Approximate values from a learned model for materials that may not exist (not calculations).

Formula; Space group; Method; Remark; Result
orthorhombic Na2TlBr3; Pmc21, No. 26; ML-r2SCAN+rVV10 shifted to the HSE06 gap; -; refractive index at 589 nm (along c) 1.97
triclinic Ni2VS6; P-1, No. 2; ML-r2SCAN+rVV10; probably metallic, and in good metals electrons carry most of the heat; minimum lattice thermal conductivity 0.790 W/(m K)